Pd$_{5}$B$_{2}$ on top of F-terminated diamond(001) / ML-DFT-r2SCAN / interface energy: -2.7 J/m²
barium metatantalate (BaTa$_{2}$O$_{6}$) (Cmcm) / ML-DFT-r2SCAN / electronic permittivity by r2SCAN: 4.6
Pd$_{5}$In$_{2}$Zn$_{5}$Ca$_{2}$Ba$_{2}$ (I4/mmm), neutral In monovacancy, under indium-rich conditions / ML-DFT-r2SCAN / defect formation energy: 1.4 eV
Fe$_{2}$ScAcN$_{4}$ (I$\bar{4}$m2) / ML-DFT-r2SCAN / shear modulus: 61 GPa